These calculated values have been blurred a little, so none is exact.

The value we adopt for the approximate HSE06 hybrid DFT binding energy (positive if they attract) (Fermi level at mid-gap) of the Si_In–Be_Ga complex in CuAu-I ordered InGaAs2 (P-4m2, ordered alloy phase) is about 0.41 eV.
Within the approximate HSE06 hybrid DFT approximation, the binding energy (positive if they attract) (Y_Ca(-1) + H_i(-1) → Y_Ca–H_i(-2)) for the H_i–Y_Ca complex in alpha-CaF2 (remark: the host may rearrange around Y_Ca–H_i(-2); the host may rearrange around Y_Ca(-1)) takes the value about 0.71 eV.
Approximate r2SCAN meta-GGA puts the binding energy (positive if they attract) (Sr_Hf(-2) + v_O(+1) → Sr_Hf–v_O(-1)) for the V_O–Sr_Hf complex in Hf1 O4 Zr1 (Pc, ordered alloy phase) at 1.6 eV.
Going by approximate HSE06 hybrid DFT, the binding energy (positive if they attract) (Fermi level at the valence band's top) for the In_Cd–In_Cd complex in Cd1 Te1 should be about -0.56 eV.
Entry for F on O's site next to Zr on Hf's site in HfO2 (Pca21): approximate r2SCAN meta-GGA binding energy (positive if they attract) (F_O(+1) + Zr_Hf(0) → F_O–Zr_Hf(+1)) = 0.3 eV.
Question: For the V_Hf–Si_Hf complex in Hf1 O4 Si1 (I4_1/amd) (remark: Si_Hf–v_Hf(-4) may not be converged; v_Hf(-4) may not be converged), what is the binding energy (positive if they attract) (Si_Hf(0) + v_Hf(-4) → Si_Hf–v_Hf(-4)) in approximate HSE06 hybrid DFT? Answer: about 3.30 eV.
Modelling the S_Si–S_Si complex in Si with approximate r2SCAN meta-GGA, one finds that the binding energy (positive if they attract) (S_Si(+1) + S_Si(+1) → S_Si–S_Si(+2)) is 1.9 eV.
Approximate PBE0 predicts the binding energy (positive if they attract) (Al_Zn(+1) + Si_Ga(+1) → Al_Zn–Si_Ga(+2)) for the Si_Ga–Al_Zn complex in Ga1 In1 O4 Zn1 (P2/m, ordered alloy phase) to be -0.50 eV.
The approximate HSE06 hybrid DFT functional places the binding energy (positive if they attract) (B_Al(+1) + Mg_Al(0) → B_Al–Mg_Al(+1)) for the Mg_Al–B_Al complex in Al1 N1 at about 0.4 eV.
If approximate HSE06 hybrid DFT is used for the O_N–B_N complex in hexagonal BN, the resulting binding energy (positive if they attract) (Fermi level at the conduction band's bottom) is about 1.2 eV.
System: the H_i–P_Ge complex in Ge; functional: approximate HSE06 hybrid DFT; binding energy (positive if they attract) (Fermi level at the valence band's top): -0.2 eV.
The approximate HSE06 hybrid DFT binding energy (positive if they attract) (B_Al(0) + O_N(+1) → B_Al–O_N(+1)) for the O_N–B_Al complex in Al1 N1 is about 1.12 eV.
The approximate r2SCAN meta-GGA binding energy (positive if they attract) (B_Si(+1) + La_Hf(0) → B_Si–La_Hf(+1)) for the La_Hf–B_Si complex in hafnon (HfSiO4) (remark: the host may rearrange around B_Si–La_Hf(+1)) is 0.8 eV.
Our approximate PBE0 estimate of the binding energy (positive if they attract) (N_O(+2) + H_i(+1) → N_O–H_i(+3)) for N on O's site next to interstitial H in cubic Sc2O3 (Ia-3) is about -0.4 eV.
Here the binding energy (positive if they attract) (Hf_La(+1) + N_O(-1) → Hf_La–N_O(0)) for the N_O–Hf_La complex in A-type La2O3 is given by approximate PBE0 as about 0.3 eV.
The approximate HSE06 hybrid DFT binding energy (positive if they attract) (Ga_Zr(0) + Sc_Zr(0) → Ga_Zr–Sc_Zr(0)) for Ga on Zr's site next to Sc on Zr's site in monoclinic ZrO2 (P21/c) (remark: the host may rearrange around Ga_Zr–Sc_Zr(0)) is 1.4 eV.
